Estimates, from a fitted model

Table. ML-estimated band gap [electron volts].
Te0.85Se0.15: 0.52
LiTe1.4S0.6: 1.13
Sn0.83Ge0.17Se: 0.88
GeZnHgSe4: 1.65
K2TiAg2S4: 2.29
K2Ho2Zr3O10: 5.03
CaO6: 2.07
CuIn0.45Al0.55Te2: 1.48
Na2Bi2SiS6: 1.79
ZnAl0.2In1.8Se4: 2.00
GeIrSe: 1.09
SeSi0.06Sn0.94: 0.90
Ge0.4Sn0.6O2: 3.93
NaGd2Ag3S5: 2.18
Tb3AlFeS7: 1.43
La5Cu6.33S6.65Cr0.35O4: 1.83
Ga2Cu18Sb3P17: 0.93
K3Sc2AsSe11: 1.70
Pb0.4Ca0.3Sr0.3Mo0.6W0.4O4 (I41/a): 3.67
Co(SiSb)3: 0.67
ZnC0.06N1.94: 3.40
Ba1.6378Eu0.0862H2.447Cl: 2.40
NaIn0.9Ga0.1S2: 2.83
HfS1.77Te0.23 (P-3m1, #164): 1.16
YbHf2BiO8: 3.41
Rb2ZnTe8Sn3: 1.14
ZnH6O3F2: 6.74
NaPSe2: 2.07
LiHg2S2Cl: 2.59
Ho3VO7 (P-1): 2.55
Ba4Ga2Te2S5 (P4/mbm): 2.32
Dy0.1VBi0.9O4: 2.66